Rough figures, taken from calculations and perturbed at random

When substitutional Mg on the Hf sublattice in ferroelectric orthorhombic HfO2 is calculated with approximate HSE06 (remark: the host may rearrange around Mg_Hf(+1); the host may rearrange around Mg_Hf(0)), the +1/0 thermodynamic level (from VBM) is 0.53 eV.